# Predictions of a model fitted to DFT for real and hypothetical materials (not calculations)

With ML-DFT (r2SCAN), we obtain for Pt<sub>3</sub>Ti<sub>5</sub>Ta<sub>3</sub>Y<sub>5</sub> in I4 a plasma frequency of 2.1 eV. Calculations on Sr2Al7Cu9Ag2Au14 in P-4m2 with ML-DFT (r2SCAN) yield a plasma frequency of 5.0 eV. With ML-DFT (r2SCAN), we obtain for Ti2Zn in I4/mcm a plasma frequency of 2.8 eV. With ML-DFT (r2SCAN), we obtain for Fe<sub>2</sub>Mg<sub>3</sub>Y<sub>2</sub> in Cmmm a plasma frequency of 3.5 eV.